Estimated by a model fitted to DFT

With ML-r2SCAN+rVV10, we obtain for I4/mmm MoSi2(001) on I4/mmm NbGa3(001) a work of separation of 3.1 J/m2.

With ML-r2SCAN+rVV10, we obtain for Fm-3m SnF3(111) on Pnma SrCO3(001) a work of separation of 0.9 J/m2.